These calculated values have been blurred a little, so none is exact.

Note on GaAs0.75P0.25/AlAs on GaAs(110): conduction band offset (AlAs relative to GaAs0.75P0.25) with approximate HSE06 with spin–orbit coupling is -0.18 eV.
The approximate dielectric-dependent hybrid with spin–orbit coupling conduction band offset (β-Al0.5In0.25Ga1.25O3 relative to β-In0.5Ga1.5O3) for the β-In0.5Ga1.5O3/β-Al0.5In0.25Ga1.25O3 heterojunction, pseudomorphic on β-In0.5Ga1.5O3(010) is 0.74 eV.
According to approximate dielectric-dependent hybrid with spin–orbit coupling, the conduction band offset (Ba0.5Sr0.5ZrO3 relative to LaInO3) for the LaInO3/Ba0.5Sr0.5ZrO3 heterojunction, pseudomorphic on LaInO3(001) (remark: this method failed a lab check: barrier for electrons) equals 0.06 eV.
The short answer is that the approximate HSE06 with spin–orbit coupling conduction band offset (In0.0625Al0.9375As0.3125Sb0.6875 relative to In0.25Ga0.75As0.5Sb0.5) for the In0.25Ga0.75As0.5Sb0.5/In0.0625Al0.9375As0.3125Sb0.6875 heterojunction, pseudomorphic on AlAs0.375Sb0.625(110) is about 0.49 eV.
If you need the conduction band offset (Si0.625Ge0.375 relative to Si0.09375Ge0.90625) for the Si0.09375Ge0.90625/Si0.625Ge0.375 heterojunction, pseudomorphic on Si0.09375Ge0.90625(001), approximate HSE06 with spin–orbit coupling gives about -0.59 eV.
Note on the GaAs/In0.0625Ga0.9375As0.625P0.375 heterojunction, pseudomorphic on GaAs(001): conduction band offset (In0.0625Ga0.9375As0.625P0.375 relative to GaAs) with approximate HSE06 with spin–orbit coupling is 0.22 eV.
Modelling the In0.25Ga0.75N/In0.25Al0.75N heterojunction, pseudomorphic on In0.3125Ga0.6875N(0001) with approximate HSE06 with spin–orbit coupling, one finds that the conduction band offset (In0.25Al0.75N relative to In0.25Ga0.75N) is about 0.73 eV.
With exchange and correlation described by approximate HSE06 with spin–orbit coupling, the conduction band offset (AlAs relative to GaAs0.8125Sb0.1875) for the GaAs0.8125Sb0.1875/AlAs heterojunction, pseudomorphic on GaAs(001) is about 0.3 eV.
System: the KNbO3/LaAl0.25Sc0.75O3 heterojunction, pseudomorphic on K0.5Na0.5TaO3(001) (remark: this method failed a lab check: barrier for electrons); functional: approximate dielectric-dependent hybrid with spin–orbit coupling; conduction band offset (LaAl0.25Sc0.75O3 relative to KNbO3): about 3.38 eV.
The conduction band offset (CdTe relative to Hg0.3125Cd0.6875Te) that approximate HSE06 with spin–orbit coupling assigns to the Hg0.3125Cd0.6875Te/CdTe heterojunction, pseudomorphic on CdTe(001) is about 0.30 eV.
Note on the β-AlGaO3/β-Al0.5In0.25Ga1.25O3 heterojunction, pseudomorphic on β-Al0.5In0.25Ga1.25O3(010): conduction band offset (β-Al0.5In0.25Ga1.25O3 relative to β-AlGaO3) with approximate dielectric-dependent hybrid with spin–orbit coupling is -1.13 eV.
